Surrogate-model predictions

PtP2 (100) (Pa-3)/ZnFe2O4 (100) (Fd-3m) was studied in surrogate r²SCAN+rVV10, where its work of separation W_sep equals 2.33 J/m2.